Surrogate-model predictions for real and hypothetical materials (not first-principles results)

In5GaIr6 (Cmmm, No. 65)
functional: ML-r2SCAN
estimated band gap Eg: 0.00 eV

ZnK3RbSb2 (P6_3/mmc, No. 194)
functional: ML-r²SCAN+rVV10
hole effective mass: 1.87 m_0

BiY3Li4S8 (R-3m, No. 166), (10-11) surface plane
functional: ML-r2SCAN
surface energy σ: 0.57 J/m²

amorphous Sb90La10 oxide
functional: ML-r2SCAN
remark: a learned potential made the glass
energy of formation per atom: -1.92 eV/atom

Mo9Co6Ta13Sc3 (R3m, No. 160)
functional: ML-r2SCAN
estimated band gap Eg: 0.00 eV

C12H14Cl2Te (P-1)
functional: ML-r²SCAN+rVV10
incompressibility: 11.7 GPa

TaSr2N3 (Cmc2_1, No. 36)
functional: ML-r2SCAN
electronic contribution to the dielectric constant: 4.92

amorphous Zr75Ca25 oxynitride with 29% N
functional: ML-r²SCAN with HSE06's shift
remark: a learned potential made the glass; this method failed a lab check
estimated Tauc gap: 3.46 eV